ML-r2SCAN predicts that LaAu₂Al₅ in Immm, #71 has a stiffness matrix element C66 of 59.3 GPa.